| compound | symmetry | case | method | result |
|---|---|---|---|---|
| magnesium molybdate | I4<sub>1</sub>/amd | - | ML-r2SCAN shifted to the HSE06 gap | refractive index at 589 nm (E ⊥ c) 1.99 |
| AuYLa<sub>2</sub> | C2/m | - | ML-r2SCAN meta-GGA | Young's modulus E 46.4 GPa |
| AlCo<sub>2</sub>Ti<sub>2</sub>As | I-42d | - | ML-r2SCAN meta-GGA | effective mass of holes in the c direction 2.00 mₑ |
| C<sub>24</sub>H<sub>16</sub>Br<sub>4</sub>Pd<sub>2</sub>PoN<sub>8</sub> | P-1 | - | ML-r2SCAN+rVV10 shifted to the HSE06 gap | direct-transition absorption onset at α = 10 × 10⁴ cm⁻¹ 3.17 eV |
| Mg<sub>4</sub>CsSbTe<sub>3</sub> | P2<sub>1</sub> | - | ML-r2SCAN+rVV10 | total magnetic moment per atom 0.000 μB per atom |
| Pt<sub>2</sub>Cu<sub>40</sub>MnLi<sub>9</sub> | Pmmm | - | ML-r2SCAN meta-GGA | lowest plasmon energy ħω_pl 9.5 eV |
| Co<sub>3</sub>B<sub>7</sub>O<sub>13</sub>Br | F222 | at 300 kelvin | ML-r2SCAN+U | median group velocity v<sub>g</sub> of the heat carriers 3.66 km s⁻¹ |
| CoYCa<sub>2</sub>O<sub>6</sub> | P-1 | - | ML-r2SCAN+U shifted to the HSE06 gap | Δn(λ → ∞) 0.093 |